To the reader: each result here is what a machine-learned model estimates the named functional would give, not a calculation or measurement. Some random noise has been added.

If you need the solute segregation energy (energy with the dopant at its preferred interface site less that with it in the semiconductor) for an extra Cl atom between lattice sites where Rh meets Si(111) (remark: an idealized interface), estimated r2SCAN gives about -3.4 eV.
Estimated relaxed separation energy per unit area for the interface between Al(001) and HfC(110) (rock salt structure) containing 0.33 ML of N (remark: this method has passed no lab check, and failed one on pairs that react) (estimated r2SCAN+rVV10): about 3.13 J/m².
Checked the estimated r2SCAN+rVV10 work of separation for the W(110)-on-TaN-ended ε-Fe2N-type Ta2N(10-11) interface carrying F at 0.55 monolayer coverage (remark: this method has passed no lab check, and failed one on pairs that react) and got 1.0 J/m².
Estimated r2SCAN+rVV10 predicts the film-substrate work of separation (including relaxation, with the impurity remaining on the surface where it is more stable) for the Cu(111)/baddeleyite-type HfO2(111) stack with 8.2 S atoms per square nanometre between the layers (remark: this method failed a lab check: a work of adhesion's change between two substrates) to be 0.75 J/m2.
For Ga occupying one Si site at the Si(001) face beneath a layer of Zr5Ge3 (remark: an idealized interface), we find the estimated r2SCAN energy of segregation (dopant at the optimal interface site minus dopant in the semiconductor) to be -1.21 eV.
According to estimated r2SCAN, the dopant segregation energy (best interface site relative to the semiconductor interior, negative if the interface is preferred) for a single Cu interstitial at the boundary between SiGe(001) and a film of Ta2Si (remark: an idealized interface) equals -2.2 eV.
Our estimated r2SCAN estimate of the interfacial work of separation for the TiN(001)/fluorite-type ThO2(110) stack with C at a dose of 9.8e14 cm^-2 between the layers (remark: not checked against measurements) is 0.85 J/m2.
